Machine-learning estimates, not calculations

Compound & Functional & Ideal work of separation [J/m^2] \\
\hline
cubic TiTc(100)/orthorhombic Y$_{4}$C$_{5}$(100) interface & ML-predicted r²SCAN+rVV10 & 2.4 \\
rhombohedral PdCoO$_{2}$(0001)/tetragonal Mo$_{5}$Ge$_{3}$(100) interface & ML-predicted r²SCAN+rVV10 & 3.9 \\
cubic SrHg(100)/cubic Pd(111) interface & ML-predicted r²SCAN+rVV10 & 3 \\
cubic PaN(100)/cubic Au(111) interface & ML-predicted r²SCAN+rVV10 & 2.6 \\